Estimated by a model fitted to DFT

cubic LuPd(100) grown on orthorhombic Ca2Sn(100) by ML-estimated r²SCAN+rVV10 (remark: this method failed a lab check: work of separation) → ideal work of separation (W_sep) 1.62 J m-2
B2 HoRh(110) grown on orthorhombic Ca2Ge(001) by ML-estimated r²SCAN+rVV10 (remark: this method failed a lab check: work of separation) → ideal work of separation (W_sep) 1.47 J m-2
cubic ErSb(100) grown on cubic ScPd3(100) by ML-estimated r²SCAN+rVV10 → ideal work of separation (W_sep) 2.41 J m-2
tetragonal WB(001) grown on WC-type ZrTe(11-20) by ML-estimated r²SCAN+rVV10 → ideal work of separation (W_sep) 2.47 J m-2